Machine-learning estimates, not calculations

Formula & Symmetry & Case & Method & Remark & Result \\
\hline
cubic boron monoarsenide & F-43m & C–Co complex (C_i–Co_i) & ML-DFT-HSE06 & - & binding energy (positive if they attract) (between neutral defects) 0.87 eV \\
baddeleyite (zirconium(IV) oxide) & - & Ba–Si complex (Ba_Zr–Si_Zr) & estimated DFT-HSE06 & - & binding energy (positive if they attract) (Ba_Zr(0) + Si_Zr(0) → Ba_Zr–Si_Zr(0)) 1.8 eV \\
carborundum & F-43m & Zr_i migration, 3C, q = 0 & estimated DFT-HSE06 & - & migration barrier 1.76 eV \\
zinc-blende GaAs & F-43m & Si on As's site next to interstitial N & estimated DFT-HSE06 & - & binding energy (positive if they attract) (Fermi level at mid-gap) 0.66 eV \\
β-trisilicon tetranitride & - & P–Sn complex (P_Si–Sn_Si) & ML-estimated DFT-HSE06 & - & binding energy (positive if they attract) (P_Si(-3) + Sn_Si(-2) → P_Si–Sn_Si(-5)) -1.33 eV \\
gallium mononitride & - & Pd_i migration, q = +3 & ML-predicted DFT-r2SCAN & - & migration barrier 1.27 eV \\
elemental silicon & - & N–Mn complex (N_Si–Mn_i) & ML-predicted DFT-HSE06 & - & binding energy (positive if they attract) (N_Si(0) + Mn_i(+1) → N_Si–Mn_i(+1)) 1.86 eV \\
titanium(IV) oxide & P42/mnm & Fe_i migration, rutile, q = +2 & ML-DFT-r2SCAN & - & migration barrier 1.26 eV \\
cadmium(II) telluride & - & Mo–P complex (Mo_Cd–P_Te) & surrogate DFT-HSE06 & shallow levels aren't counted & transition level above valence band (0/-1) 1.11 eV \\
ordered Hf0.5Zr0.5O2 & Pc & Re–Si complex (Re_Hf–Si_Hf), ordered arrangement of the alloy atoms & ML-estimated DFT-HSE06 & - & binding energy (positive if they attract) (between neutral defects) 0.11 eV \\
zirconium(IV) silicate & I41/amd & Lu_i migration, zircon-type, q = +3 & ML-DFT-r2SCAN & - & migration barrier 0.94 eV \\
theta-aluminum(III) oxide & - & C–F complex (C_O–F_O) & ML-predicted DFT-HSE06 & shallow levels aren't counted & transition level above valence band (+1/0) 2.95 eV \\